* Ca4TeSe3 (R-3m, no. 166), (10-110) surface plane: ML-r²SCAN+rVV10 ionization energy 4.57 eV
* LiSiF5 (C2/c), (001) surface: ML-r²SCAN+rVV10 ionization energy 9.64 eV
* ZnSn(AlO3)2 (R-3, no. 148), (0001) surface plane: ML-r2SCAN meta-GGA ionization energy 6.73 eV
* Cs2GaAlSe3S (C2/c, no. 15), (1 1 0) surface plane: ML-r2SCAN meta-GGA ionization energy 4.31 eV
* RbK3Na12Si4O16 (I4/m), (130) surface: ML-DFT (PBEsol) ionization energy 3.07 eV
* BaSrMg4N4 (P-3m1, no. 164), (0001) surface plane: ML-r2SCAN meta-GGA ionization energy 1.91 eV
* La3CuPdSe7 (P6_3, no. 173), (10-10) surface plane: ML-r2SCAN meta-GGA ionization energy 5.26 eV
* RbRhS2 (P222_1, no. 17), (1 1 0) surface plane: ML-r²SCAN+rVV10 ionization energy 3.44 eV
* K3NaW2O8 (C2/c, no. 15), (1 1 -1) surface plane: ML-r2SCAN meta-GGA ionization energy 5.71 eV
* Gd2NpN4 (Pbam, no. 55), (2 0 1) surface plane: ML-r2SCAN meta-GGA ionization energy 3.33 eV
* Ga5P3Te3 (Cm, no. 8), (0 0 1) surface plane: ML-r2SCAN meta-GGA ionization energy 5.10 eV
* CsPbPO4 (Pnma, no. 62), (1 0 1) surface plane: ML-r2SCAN meta-GGA ionization energy 5.11 eV
* Na6Th2Zr4Mo9O42 (C2/c, no. 15), (2 0 1) surface plane: ML-r2SCAN meta-GGA ionization energy 7.24 eV
* Hf2N2O (P-3m1, no. 164), (0001) surface plane: ML-r2SCAN meta-GGA ionization energy 6.29 eV
* vanadium monoselenide (P6_3/mmc, no. 194), (0001) surface plane: ML-r²SCAN+rVV10 ionization energy 5.08 eV
* P2Te3 (R-3m, no. 166), (0001) surface plane: ML-r²SCAN+D4 ionization energy 4.80 eV
* La3YO6 (Ia-3), (111) surface: ML-r²SCAN+rVV10 ionization energy 4.99 eV
* Mn2HF3 (Cmcm, no. 63), (1 0 0) surface plane: ML-r²SCAN+U ionization energy 5.63 eV
* NaSrAl3SiSe4O4 (P2_1/m, no. 11), (2 1 -1) surface plane: ML-r²SCAN+rVV10 ionization energy 5.47 eV
* CaZr10N14 (P3m1, no. 156), (11-21) surface plane: ML-r2SCAN meta-GGA ionization energy 4.33 eV
* RaZn2H6 (Pnma, no. 62), (2 1 0) surface plane: ML-r2SCAN meta-GGA ionization energy 5.56 eV
* AgZn2AlTe4 (I-42m), (103) surface: ML-r2SCAN meta-GGA ionization energy 5.37 eV
* ZnTeSiO5 (C2/c, no. 15), (1 0 0) surface plane: ML-r2SCAN meta-GGA ionization energy 6.49 eV
* LiAl4BO8 (F-43m, no. 216), (1 1 0) surface plane: ML-r2SCAN meta-GGA ionization energy 6.42 eV
* ZnAu2O4 (C2221), (110) surface: ML-r2SCAN meta-GGA ionization energy 6.49 eV
* MoN2H2 (P6_3/mmc, no. 194), (11-22) surface plane: ML-r2SCAN meta-GGA ionization energy 3.84 eV
* Cs2SiB4S9 (I4cm, no. 108), (1 1 1) surface plane: ML-r²SCAN+rVV10 ionization energy 4.97 eV
* Ga2AlAsS3 (Cm, no. 8), (0 1 0) surface plane: ML-r2SCAN meta-GGA ionization energy 5.98 eV
* Sr2ZrReO6 (I4/m, no. 87), (3 1 0) surface plane: ML-r2SCAN meta-GGA ionization energy 3.69 eV
* NaAgS (Pnma, no. 62), (1 0 0) surface plane: ML-r2SCAN meta-GGA ionization energy 3.72 eV
* zinc sulfide (R-3m, no. 166), (10-17) surface plane: ML-r²SCAN+rVV10 ionization energy 6.23 eV
* Ca2YAgF8 (I4/mmm, no. 139), (1 1 2) surface plane: ML-r2SCAN meta-GGA ionization energy 6.23 eV